Estimates for ideal, clean interfaces

Within ML-estimated r2SCAN+rVV10, the interface between CoAl(110) and 4H-structured SiC(11−20) (remark: this method failed its lab check) is found to have a work of separation of 3.06 J/m².
R-3m B13C2(01-12) on Pbca HfO2(011) was studied in ML-estimated r2SCAN+rVV10 (remark: this method failed a lab check: work of separation), where its work of separation equals 3.04 J/m².
Within ML-estimated r2SCAN+rVV10, BaMoO3(110) [Pm-3m]/MgB2(10-10) [P6/mmm] is found to have a work of separation of 2.21 J/m².
Within ML-estimated r2SCAN+rVV10, TiAl(101) [P4/mmm]/Pd(100) [Fm-3m] is found to have a work of separation of 4.9 J/m².
PdCoO2(01-12) [R-3m]/MoSi2(101) [I4/mmm] was studied in ML-estimated r2SCAN+rVV10, where its work of separation equals 2.67 J/m².
Fe(110) [Im-3m]/CaF2(110) [Fm-3m] was studied in ML-estimated r2SCAN+rVV10 (remark: this method failed a lab check: work of separation), where its work of separation equals 0.62 J/m².
Within ML-estimated r2SCAN+rVV10, VN(100) [Fm-3m]/CoGa3(001) [P42/mnm] is found to have a work of separation of 1.73 J/m².
Y5Si3(0001) [P63/mcm]/Sb2Te(0001) [P-3m1] was studied in ML-estimated r2SCAN+rVV10, where its work of separation equals 2.23 J/m².
I4/mmm HfH2(101) on P63/mmc Ti3Al(0001) was studied in ML-estimated r2SCAN+rVV10, where its work of separation equals 3.42 J/m².
ZrAl3(101) [I4/mmm]/Ag(100) [Fm-3m] was studied in ML-estimated r2SCAN+rVV10, where its work of separation equals 2.36 J/m².
I4/m Nb4N5(001) on Fm-3m Au(111) was studied in ML-estimated r2SCAN+rVV10, where its work of separation equals 1.71 J/m².
In(110) [I4/mmm]/ThSiO4(110) [I41/amd] was studied in ML-estimated r2SCAN+rVV10 (remark: this method failed a lab check: work of separation), where its work of separation equals 0.58 J/m².